Formula; Method; Remark; Electron barrier from the first layer into the second [eV]
In0.375Al0.625As/In0.25Al0.75P on InP(001); ML-HSE06 with spin–orbit coupling; this method failed a lab check; -0.2
interface of MgSe0.8125S0.1875 with In0.75Al0.25As0.9375Sb0.0625, pseudomorphic on GaSb(110); ML-HSE06 with spin–orbit coupling; this method failed a lab check; -0.9
interface of GaAs0.125P0.5Sb0.375 with InAs, pseudomorphic on GaAs(110); ML-HSE06 with spin–orbit coupling; this method failed a lab check; -0.8
interface of Ga0.5In0.5Sb with In0.75Ga0.25As0.4375Sb0.5625, pseudomorphic on GaSb(001); ML-HSE06 with spin–orbit coupling; this method failed a lab check; -0.5